crystal & symmetry & method & result \\
\hline
Tl4SeSO6 & P2_1/c, monoclinic & ML-r2SCAN+SOC & spin-splitting coefficient αCB 0.0000 eV Å \\
FeRhPd2Al4 & F222, orthorhombic & ML-DFT (r2SCAN) & average volume per atom 13.8 Å³/atom \\
TiMnPd6 & P4/mmm, tetragonal & ML-DFT (r2SCAN) & Fermi-level density of states 0.636 per eV per atom \\
Ba3Si6Ni11Sn3 & P4/mmm & ML-DFT (r2SCAN) & ε″ (interband, 5 eV) 7.12 \\
Ti3Ir4Sn & Pmmm, orthorhombic & ML-DFT (r2SCAN) & mean ε2 over 800–2500 nm (interband only, no Drude term) 26.2 \\
erbium disilicide & I4_1/amd, tetragonal & ML-DFT (r2SCAN) & C11 131 GPa \\
MoNb3Ga2 & P4/mmm, tetragonal & ML-DFT (r2SCAN) & Fermi velocity vF (rms) 4.16 ×10⁵ m/s \\
Ba4TaSnAuO10 & Cm, monoclinic & ML-DFT (r2SCAN) & atomisation energy per atom 5.63 eV/atom \\